compound & space group & system & functional & remark & result \\
\hline
orthorhombic HfN & Cmcm, #63 & - & ML-r2SCAN & - & electrical resistivity at 300 K 21.5 uOhm cm \\
Ba16Ga8TaNb7O48 & P3m1 & at 300 K & ML-r2SCAN & - & isotopically pure lattice thermal conductivity 3.7 W m⁻¹ K⁻¹ \\
film of Fm-3m ScAs(100) on Fm-3m NaF(100) & - & - & ML-r²SCAN+rVV10 with HSE06 band edges & this method failed a lab check & n-SBH 2.46 eV \\
tetragonal VAlO₄ & I4₁/amd, #141 & (100) face & ML-r2SCAN & - & ionization potential 8.08 eV \\
tetragonal Mn₂Ge & P4/nmm, #129 & (001) face & ML-r2SCAN & - & WF 3.91 eV \\
rhombohedral PaNaP₂ & R-3m, #166 & (0001) face, from the bulk band edges & ML-r2SCAN & - & ionization potential 2.83 eV \\
amorphous SiO2/HfO2 with an oxide layer of 75% B and 25% Mg & - & - & ML-r2SCAN & a learned potential made the glass; this method failed a lab check; the HfO2 is largely crystalline & Vt shift -0.269 V \\
amorphous Zn54Ag36Sn10 oxide & - & - & ML-r²SCAN+rVV10 & a learned potential made the glass & density 6.54 g/cm3 \\